Estimates, from a fitted model

# ML-estimated thermal conductivity [W/(m K)]; ML-estimated enthalpy of formation [eV/atom]
Ca₂CuBrO₂ | 3.2 -2.4
Li2MoS4 | 2.7 -0.9
KLuW₂S₄O₄ | 1.9 -1.8
MnTi₂O₅ | 3.7 -3.0
NaNdTe₂O₆ | 1.2 -2.0
LiAg₂Br₃ | 0.34 -0.9
PVF | 4.5 -1.8
Sc₅Te₁₂Y₃ | 1.2 -1.5